Learned estimates of DFT results for materials that may not exist (not calculations):

Within ML-r²SCAN, Cs4Bi5Sb3Pt3O23 in P2_1 is found to have a distance to the next valence band of 0.01 eV.
Within ML-r²SCAN, neodymium tantalate in C2/c is found to have a distance to the next valence band of 0.13 eV.